# Machine-learning estimates (not calculations)

When MgFeO₃ [R-3] (T = 300 K) is calculated with ML-r2SCAN+U, the isotopically pure lattice thermal conductivity is 11 W/(m K).
We ran ML-r2SCAN+rVV10 on CaCr3Hg3P3Se16 [C2/c] (temperature: 300) and found that its mean lattice thermal conductivity with one isotope of each element at 300 K by the Boltzmann equation in r2SCAN is 0.6 W/(m K).
We ran ML-r²SCAN on Mn4Zn9Hg3Te14Se2 [C2] and found that its mean lattice thermal conductivity with one isotope of each element at 300 K by the Boltzmann equation in r2SCAN is 2.0 W/(m K).
We ran ML-r²SCAN on ZnGa₂SnP₄ [I-4] and found that its mean lattice thermal conductivity with one isotope of each element at 300 K by the Boltzmann equation in r2SCAN is 52 W/(m K).
When NbBi₇Te₁₀I₃Cl₂ [P3m1] (T = 300 K) is calculated with ML-r²SCAN, the isotopically pure lattice thermal conductivity is 0.9 W/(m K).
When Cs₂UI₆ [Fm-3m] (T = 300 K) is calculated with ML-r2SCAN+rVV10, the isotopically pure lattice thermal conductivity is 0.30 W/(m K).
We ran ML-r²SCAN on LuNbO₄ [C2/c] (T = 300 K) and found that its isotopically pure lattice thermal conductivity is 5 W/(m K).
We ran ML-r²SCAN on NaKS₂ [Cm] (T = 300 K) and found that its isotopically pure lattice thermal conductivity is 1.4 W/(m K).
When Ca(N₃)Cl [P2₁/m] (T = 300 K) is calculated with ML-r²SCAN, the isotopically pure lattice thermal conductivity is 2.8 W/(m K).
We ran ML-r²SCAN on SrMg₃Sn₄O₁₂ [P2₁] (T = 300 K) and found that its isotopically pure lattice thermal conductivity is 6 W/(m K).
We ran ML-r²SCAN on Ca₈HgPd₂O₁₃ [Pnma] (T = 300 K) and found that its isotopically pure lattice thermal conductivity is 3.1 W/(m K).
When AlVSiBO₆ [C2] (T = 300 K) is calculated with ML-r²SCAN, the isotopically pure lattice thermal conductivity is 22 W/(m K).
We ran ML-r2SCAN+rVV10 on Mg₂BeAlSn₂BSe₁₀ [P-1] (temperature: 300) and found that its mean lattice thermal conductivity with one isotope of each element at 300 K by the Boltzmann equation in r2SCAN is 1.9 W/(m K).
When LiZnSb [P6₃mc] (T = 300 K) is calculated with ML-r²SCAN, the isotopically pure lattice thermal conductivity is 2.0 W/(m K).
We ran ML-r²SCAN on LiCu₂SbSe₄ [I-42m] (T = 300 K) and found that its isotopically pure lattice thermal conductivity is 4 W/(m K).
We ran ML-r²SCAN on Fe₂GeO₃ [C2/c] (temperature: 300) and found that its mean lattice thermal conductivity with one isotope of each element at 300 K by the Boltzmann equation in r2SCAN is 4 W/(m K).
When CsBa₃InSn₄As₁₄ [Pnma] (temperature: 300) is calculated with ML-r²SCAN, the mean lattice thermal conductivity with one isotope of each element at 300 K by the Boltzmann equation in r2SCAN is 0.9 W/(m K).
When AgMg2AlS4 [Pc] is calculated with ML-r²SCAN, the mean lattice thermal conductivity with one isotope of each element at 300 K by the Boltzmann equation in r2SCAN is 2.4 W/(m K).
When Be₄O₃(SO₄) [P1] is calculated with ML-r²SCAN, the mean lattice thermal conductivity with one isotope of each element at 300 K by the Boltzmann equation in r2SCAN is 12 W/(m K).
When Sm2Fe2O3Se2 [I4/mmm] (at 300 K) is calculated with ML-r²SCAN, the isotopically pure lattice thermal conductivity is 4 W/(m K).
We ran ML-r²SCAN on BaCu₃O₄ [Cmmm] (T = 300 K) and found that its isotopically pure lattice thermal conductivity is 5 W/(m K).
We ran ML-r²SCAN on Sr₄PdO₆ [R-3c] (T = 300 K) and found that its isotopically pure lattice thermal conductivity is 4 W/(m K).
When ScPuO4 [R-3m] (at 300 K) is calculated with ML-r2SCAN+U, the isotopically pure lattice thermal conductivity is 8 W/(m K).
We ran ML-r²SCAN on MgTiF₆ [P-1] (T = 300 K) and found that its isotopically pure lattice thermal conductivity is 4 W/(m K).
When Hf₁₅VO₃₂ [P1] (T = 300 K) is calculated with ML-r²SCAN, the isotopically pure lattice thermal conductivity is 6 W/(m K).
We ran ML-r2SCAN+rVV10 on Na2PdAs4Se8 [P-1] (temperature: 300) and found that its mean lattice thermal conductivity with one isotope of each element at 300 K by the Boltzmann equation in r2SCAN is 0.6 W/(m K).
When Zr₂TiPd₄Sb₄ [I-42m] (T = 300 K) is calculated with ML-r²SCAN, the isotopically pure lattice thermal conductivity is 8 W/(m K).
We ran ML-r2SCAN+rVV10 on CsEr₂Ag₃Te₅ [Cmcm] (T = 300 K) and found that its isotopically pure lattice thermal conductivity is 0.7 W/(m K).
When Ca₃SeO₆ [R-3] is calculated with ML-r²SCAN, the mean lattice thermal conductivity with one isotope of each element at 300 K by the Boltzmann equation in r2SCAN is 10 W/(m K).
When Rb9Sm2Sb5 [R3m] (at 300 K) is calculated with ML-r2SCAN+rVV10, the isotopically pure lattice thermal conductivity is 0.4 W/(m K).
When CuNiCr2O8 [C2/m] (at 300 K) is calculated with ML-r2SCAN+U, the isotopically pure lattice thermal conductivity is 5 W/(m K).
We ran ML-r2SCAN+rVV10 on La₃BeSbS₇ [P6₃] and found that its mean lattice thermal conductivity with one isotope of each element at 300 K by the Boltzmann equation in r2SCAN is 1.2 W/(m K).